Estimated by a model fitted to DFT

We ran ML-r2SCAN+rVV10 on hexagonal Pt2B(0001)/trigonal CaCd2As2(10-11) (remark: this method failed a lab check: work of separation) and found that its work of interfacial separation is 1.84 J/m^2.
When hexagonal SrAg5(0001)/face-centered cubic Au(100) is calculated with ML-r2SCAN+rVV10, the work of interfacial separation is 2.61 J/m^2.